Machine-learning estimates, not calculations

compound	symmetry	system	functional	remark	result
α-Al2O3	-	Ta substituting for Al immediately neighbouring K at an interstitial site	estimated HSE06	-	pair binding energy for a Fermi level at the conduction band's bottom 1.66 eV
diamond	-	Zn_i(+2)	ML-predicted r2SCAN	-	diffusion barrier 1.31 eV
W	-	P on the W site paired with a W vacancy, bcc	ML-r2SCAN	-	hopping barrier for long-range diffusion 2.01 eV
alpha-quartz GeO2	P3121	Ga on the Ge sublattice and substitutional P on the Ge site side by side	ML-estimated HSE06	shallow levels aren't counted	E(+1/0) − E_VBM 0.72 eV
Si2N2O	Cmc21	Cd-on-Si substitution paired with interstitial K at nearest-neighbour distance	surrogate HSE06	-	binding energy, neutral complex from neutral partners 6.23 eV
α-quartz SiO2	-	calcium substituting for silicon next to a V_O vacancy	surrogate HSE06	-	association energy for Ca_Si(0) + v_O(+2) → Ca_Si–v_O(+2) 3.63 eV
4H-SiC	-	Li on the Si sublattice paired with substitutional Ti on the Si site at nearest-neighbour distance	ML-HSE06	shallow levels aren't counted	(0/-1) level measured from the valence band maximum 0.57 eV
InGaZnO4	P2/m	W-on-In substitution and the W-on-Zn substitution on neighbouring sites, an ordered alloy	ML-predicted HSE06	-	binding energy for all-neutral constituents -0.03 eV
bixbyite In2O3	-	Ca-on-In substitution and one Ga atom in place of a host In atom side by side	estimated HSE06	-	pair binding energy for a Fermi level at mid-gap 0.07 eV
monoclinic ZrO2	-	single Mo atom replacing Zr adjacent to one Nb atom in place of a host Zr atom	ML-HSE06	-	Fermi-level-dependent binding energy at the conduction band's bottom -0.1 eV
HfO2	P21/c	vanadium migration by the interstitial mechanism, monoclinic, charge 0	ML-HSE06 hybrid DFT	-	migration barrier 2.64 eV
β-Si3N4	P63/m	Cd replacing a Si atom next to a P atom occupying a Si site	ML-HSE06	-	binding energy (positive if they attract) (Cd_Si(-2) + P_Si(-1) → Cd_Si–P_Si(-3)) -0.34 eV
bixbyite Y2O3	-	Hf on interstitial sites, q = 0	ML-predicted r2SCAN	-	kinetic barrier to long-range diffusion 1.83 eV
litharge-type SnO	-	Si_Sn substitutional defect adjacent to Zn occupying one Sn site	ML-HSE06	-	binding energy, neutral complex from neutral partners 0.18 eV
ZB InP	-	Be_In-S_P complex	ML-predicted HSE06	-	binding energy (positive if they attract) (Fermi level at the valence band's top) 0.43 eV
cuprite Cu2O	-	single B atom replacing Cu adjacent to Zr substituting for Cu	ML-estimated HSE06	-	neutral binding energy 0.09 eV
bulk 2H-MoS2	-	Mn_Mo substitution paired with interstitial S	estimated HSE06	-	pair binding energy for a Fermi level at the conduction band's bottom 0.67 eV
wurtzite GaN	P63mc	missing Ga atom next to a N atom at an interstitial site	ML-estimated HSE06	shallow levels aren't counted	charge transition level (+1/0) below the conduction band minimum 2.12 eV
ZnSe	F-43m	P on the Se site paired with a Se vacancy carrying total charge -1, zinc-blende	ML-r2SCAN	-	hopping barrier for long-range diffusion 2.28 eV
Ga2O3	C2/m	mobile interstitial C in the -2 charge state, β-phase	ML-predicted HSE06	-	migration barrier 1.52 eV
Y3Al5O12	Ia-3d	C migration by the vacancy mechanism, garnet, on O's site, paired with a vacancy of O, charge 0	surrogate r2SCAN	-	migration barrier 1.9 eV
diamond cubic Si	-	Ge on the Si site paired with P replacing a Si atom	ML-HSE06	-	binding energy of the pair in charge state +1 -0.01 eV
HfZrO4	Pc	N on interstitial sites in the +1 charge state, ordered ferroelectric	surrogate r2SCAN	-	energy barrier for diffusion (excluding formation) 1.18 eV
hafnon, HfSiO4	-	As at a site normally held by Hf next to the La_Hf substitutional defect	estimated HSE06	-	binding energy (positive if they attract) (between neutral defects) 3.98 eV
wurtzite AlN	-	nearest-neighbour configuration of the Cd-on-Al substitution and Sc substituting for Al	surrogate HSE06	-	binding energy evaluated at the valence band's top 0.07 eV
cubic BAs	-	Si on B's site next to interstitial K	estimated HSE06	-	pair binding energy (Si_B(+1) + K_i(+1) → Si_B–K_i(+2)) -0.41 eV
C-type Sc2O3	-	nearest-neighbor pair of a Cu_i interstitial and B at a Sc site	surrogate HSE06	-	reaction energy gain for B_Sc(0) + Cu_i(-1) → B_Sc–Cu_i(-1) 2.1 eV
zinc-blende GaAs	F-43m	Ag_Ga-Zn_Ga pair	ML-estimated HSE06	shallow levels aren't counted	0/-1 transition level relative to the CBM (downward) 1.23 eV
bulk 2H-WSe2	-	Be_W-La_W pair	ML-HSE06	-	complex binding energy with E_F at the conduction band's bottom -0.4 eV
cubic BN	-	vacant N site paired with an extra, interstitial Cu atom	ML-predicted HSE06	-	fixed-charge binding energy (q = +2) 1.43 eV
BeO	P63mc	As on interstitial sites [+3], wurtzite	surrogate r2SCAN	-	migration barrier 1.97 eV
hexagonal La2O3	-	F_O substitutional defect and an extra Na atom between lattice sites side by side	surrogate HSE06	-	complex binding energy, F_O(-1) + Na_i(-1) → F_O–Na_i(-2) 0.39 eV